These calculated values have been blurred a little, so none is exact.

Our approximate HSE06 estimate of the (-2/-3) thermodynamic transition level below the conduction band edge for a vacant Mo site paired with an O dopant on a S site in 2H-MoS2 (P63/mmc, No. 194) (remark: O_S–v_Mo(-3) may not be converged; at or just beyond a band edge in HSE06) is 0.28 eV.
The approximate HSE06 functional places the (+2/0) thermodynamic transition level below the conduction band edge for a F dopant on an O site paired with a F dopant on an O site in α-Al2O3 at about 1.4 eV.
For the (+2/+1) thermodynamic transition level below the conduction band edge of interstitial O paired with a Zr dopant on a Ga site in monoclinic Ga2O3, approximate HSE06 yields about 3.58 eV.
The approximate HSE06 data give the (+1/0) thermodynamic transition level below the conduction band edge for F on O's site next to a vacancy of Sn in rutile SnO2 (P42/mnm) (remark: the host may rearrange around F_O–v_Sn(+1); the host may rearrange around F_O–v_Sn(0); F_O–v_Sn can rearrange into a lower defect) as about 1.3 eV.
For the (-3/-4) thermodynamic transition level below the conduction band edge for a Hf dopant on an Al site paired with a F dopant on an O site in sapphire (Al2O3) (remark: some electrons of F_O–Hf_Al(-3) may be the host's own; some electrons of F_O–Hf_Al(-4) may be the host's own), the approximate HSE06 value is about 0.1 eV.
The approximate HSE06 result for the (+1/-1) thermodynamic transition level below the conduction band edge of an O interstitial defect paired with an As dopant on a Si site in 4H-CSi is 1.2 eV.
The approximate HSE06 value of the (-1/-2) thermodynamic transition level below the conduction band edge for a Zr dopant on a Hf site paired with a Ti dopant on a Hf site in ferroelectric orthorhombic HfO2 is about 1.30 eV.
